Q: What does ML-r2SCAN give for RhNiAlNb in Pmmm?
A: The formation energy per atom is -0.56 eV/atom.